Formula  Symmetry  Functional  Result
As2FeLaO8  #119  ML-r2SCAN+U shifted to the HSE06 gap  refractive index at 589 nm (E ⊥ c) 1.97
Fe2Ir9Ni  #123  ML-r2SCAN  DOS at the Fermi level 0.86 per eV per atom